Calculated results with some random noise added

approximate HSE run on wurtzite GaN (P63mc), N-Si pair (N_i–Si_Ga) finished: transition level ε(2+/+) measured from the VBM = 1.81 eV